Rough figures, taken from calculations and perturbed at random

At the approximate HSE06 level, a S–Te defect pair (S_Si–Te_Si) in Si shows a (2+/+) CTL above the VBM of 1.25 eV.